Values estimated by a neural network for materials that may not exist (not first-principles results)

When Sr2CuTaO6 (space group P-1) is calculated with ML-r2SCAN, the Poisson ratio is 0.32.